Estimates, from a fitted model

The ML-estimated E_g of AlAgSe$_{1.4}$S$_{0.6}$ is close to 3.26 eV.
Sample: O$_{0.7}$Ti$_{0.3}$. Known ML-estimated bandgap: 3.05 eV.
Quick answer: Sn$_{0.82}$Co$_{0.18}$S$_{2}$ has a room-temperature ML-estimated bandgap of 1.62 eV.
The ML-estimated Vickers hardness shown by Cs2EuGeSe5 is 2.6 GPa.
GeH$_{6}$CBr$_{3}$N$_{3}$, ML-estimated electron affinity: 4.0 eV (RT)
Working with Bi1 Cs1 Mg1? Remember its ML-estimated thermal conductivity is 1.61 W/(m K).
ErCsMgSe3 (Cmcm) is characterized by an ML-estimated band gap of 2.79 electronvolts.
Al3 K1 O11 Sr1 V2 has a room-temperature ML-estimated atomic volume of 14.33 Å^3.
Chapter 3 focuses on Al$_{0.64}$In$_{0.13}$Ga$_{0.0138}$B$_{0.2162}$N, with an ML-estimated high-frequency dielectric constant of 4.48.
Specification: ML-estimated dielectric constant of BiNbCu$_{0.007}$V$_{0.006}$S$_{0.01}$O$_{4.012}$, 63
LaGePd exhibits an ML-estimated Debye temperature of 250 kelvin.
Near room temperature, the ML-estimated band gap of Al$_{0.995}$Tb$_{0.005}$PO$_{4}$ is 8.3 electron-volts.
Example 2.3. Cs1.95K0.05AgBiBr6 has an ML-estimated band gap E_g of 2.1 electronvolts.
Students should remember that C6 Ni2 (#14) has an ML-estimated enthalpy of formation ΔH_f of 0.33 eV/atom.
It is well established that the ML-estimated band gap of As0.4Sb0.6SeCl is 1.45 electron volts.
Pd2B7: ML-estimated enthalpy of formation = -0.04 eV per atom